Values estimated by a neural network for real and hypothetical materials.

We ran ML-r²SCAN on Sn/Pt site exchange in orthorhombic Pt3Sn2 in Cmcm (charge: 0) and found that its energy to exchange two nearby atoms is 1.9 eV.